Properties predicted by machine learning for possibly hypothetical materials.

Q: What does ML-r2SCAN+U give for the (01-12) surface of Cr2(TeO4)3 (space group R-3) (from the bulk band edges)?
A: The CBM depth below vacuum is 5.83 eV.

Q: What does ML-hybrid DFT (HSE06) give for the (110) Mg2GaAsN4 surface (space group Pmn2_1) (from the bulk band edges)?
A: The CBM depth below vacuum is 1.93 eV.

Q: What does ML-hybrid DFT (HSE06) give for a (11-20) slab of nickel lanthanum thallium oxide Ni3LaTlO6 (space group R-3c) (from the bulk band edges)?
A: The CBM depth below vacuum is 3.67 eV.

Task: estimate the ML-DFT (r2SCAN) result for the (111) Pt3SiO8 surface (space group P-43m) (from the bulk band edges).
Answer: CBM depth below vacuum 5.69 eV

Q: What does ML-hybrid DFT (HSE06) give for the (100) calcium chlorofluoride surface (space group P4/nmm) (from the bulk band edges)?
A: The CBM depth below vacuum is 0.35 eV.

Q: What does ML-DFT (r2SCAN) give for a (210) slab of strontium indium arsenide SrIn2As2 (space group P2/m) (from the bulk band edges)?
A: The CBM depth below vacuum is 3.03 eV.

Q: What does ML-hybrid DFT (HSE06) give for the (100) perovskite SmInO3 surface (from the bulk band edges) (remark: 4f levels left out)?
A: The CBM depth below vacuum is 2.61 eV.

Q: What does ML-DFT (r2SCAN) give for the (001) Sr8PtSi2O14 surface (space group C2) (from the bulk band edges)?
A: The CBM depth below vacuum is 0.76 eV.

Task: estimate the ML-hybrid DFT (HSE06) result for the (100) Zn2SeO(PO4)2 surface (space group I4cm) (from the bulk band edges).
Answer: CBM depth below vacuum 3.15 eV

Q: What does ML-r2SCAN+rVV10 give for the (10-1) surface of Ga2Se3 (space group C2/m) (from the bulk band edges)?
A: The CBM depth below vacuum is 4.57 eV.

Task: estimate the ML-hybrid DFT (HSE06) result for the (110) Ga2AsP surface (space group I-42d) (from the bulk band edges).
Answer: CBM depth below vacuum 3.45 eV

Q: What does ML-r2SCAN+rVV10 give for the (01-120) CdAl4P4S surface (space group R3m) (from the bulk band edges)?
A: The CBM depth below vacuum is 3.86 eV.